These calculated values have been blurred a little, so none is exact.

System: an indium atom occupying a gallium lattice site adjacent to the lithium interstitial (In_{Ga}–Li_{i}) in wurtzite GaN (#186); functional: approximate DFT-HSE06; binding energy (positive if they attract) (between neutral defects): -0.06 eV.
With approximate DFT-r2SCAN, the segregation energy (from the interior of In0.5Ga0.5P) for a substitutional Be impurity (Ga or In site) at the In0.5Ga0.5P/GaAs(001) interface (0.78 x 10^14 cm^-2) is -0.22 eV.
As for lanthanum interstitial migration in monoclinic Hf1 O2 (#14, monoclinic, charge state +3) (remark: In r2SCAN a form with the displaced host atom further from the guest, or the host further rearranged, lies up to 0.1 eV below the lowest compact form), the upper bound on the migration barrier (in all three dimensions) with approximate DFT-r2SCAN comes out at about 3.43 eV.
Note that the approximate DFT-HSE06 migration barrier (in all three dimensions) for vacancy-mediated aluminum diffusion on the gallium sublattice in cubic Ga1 Sb1 (#216, zinc-blende, charge state -3) is about 1.54 eV.
